| crystal | symmetry | functional | result |
|---|---|---|---|
| K7LiI3Br4Cl | R-3m | ML-r²SCAN+rVV10 | hole mass 4 m_e |
| SrGeMnO5 | C2/c | ML-r²SCAN+U | hole mass 3.0 m_e |
| ReO3-type UO3 | - | ML-r2SCAN meta-GGA | hole mass 1.0 m_e |
| Rb3TaTe4 | I-43m | ML-r²SCAN, averaged at 300 K, over all directions | mean hole effective mass m_h* 1.0 m_e |
| Zr6H8CdN10S2 | P2_1/c | ML-r²SCAN+rVV10 | hole mass 1.4 m_e |
| ZnGaSnPbF11 | P1 | ML-r²SCAN+rVV10 | hole mass 3 m_e |
| C8H17N3O5 | P2_1 | ML-r²SCAN+rVV10 | hole mass 11 m_e |
| Pb2InI5 | I4/mcm | ML-r²SCAN+rVV10 | hole mass 1.0 m_e |